{"compound": "Sr20Ge11", "space_group": "Amm2, No. 38", "system": "(001) surface plane", "method": "ML-r2SCAN", "surface energy σ [J m-2]": 0.59}
{"compound": "LaPdSn", "space_group": "F-43m, No. 216", "system": "(110) surface plane", "method": "ML-r2SCAN", "surface energy σ [J m-2]": 0.91}
{"compound": "Be7Hg8ZnSi16As32", "space_group": "I-4, No. 82", "system": "(211) surface plane", "method": "ML-r2SCAN", "surface energy σ [J m-2]": 0.71}
{"compound": "CdZr2TeO8", "space_group": "Cmmm, No. 65", "system": "(081) surface plane", "method": "ML-r2SCAN", "surface energy σ [J m-2]": 1.08}